formula; theory; Wad (unrelaxed) [J m-2]
monolayer TiS3 on Cu3Au(111); ML-r2SCAN+rVV10; 1.04